Predictions of a model fitted to DFT for real and hypothetical materials (not calculations):

Cd2Cu3O8 (P-1) by ML-r2SCAN+U and HSE06 -> static dielectric constant κ 11.2